Source of all values: a machine-learned model estimating the named method's output, not calculations or measurements. Some random noise has been added.

The table lists the ML-HSE06 pair binding energy (neutral charge states, negative if unbound) for a single P atom replacing N next to a single Sb atom replacing Al in AlN as 1.3 eV.
Estimated interfacial segregation energy (energy at the preferred interface site, taking the semiconductor interior as zero) for the TaGe2 (CrSi2 type)/Si(110) heterointerface hosting an extra Ta atom between lattice sites (remark: an idealized interface) (ML-r2SCAN): about -2.7 eV.
The ML-r2SCAN number for the minimum segregation energy (interface minus semiconductor interior, at the most favourable site) of the TaB2 (AlB2 type)/SiGe(110) interface with Zn occupying one Si site (remark: an idealized interface) is -1.49 eV.
The value we adopt for the ML-HSE06 neutral complex binding energy of a single H interstitial and Te on the S sublattice side by side in MoS2 (P63/mmc) is 0.3 eV.
